Crystal & Theory & Remark & Band offset VBM(first layer) − VBM(second layer) [eV] \\
\hline
ZnSe$_{1-x}$Te$_{x}$ (x = 0.3125)/GaAs$_{1-x}$P$_{x}$ (x = 0.4375) interface, (001) orientation, at the in-plane lattice constant of InP & ML-HSE06+SOC & this method failed a lab check & -0.5 \\
In$_{x}$Ga$_{1-x}$As (x = 0.9375)/In$_{0.25}$Al$_{0.0625}$Ga$_{0.6875}$Sb interface, (001) orientation, at the in-plane lattice constant of InP & ML-HSE06+SOC & this method failed a lab check & -0.8 \\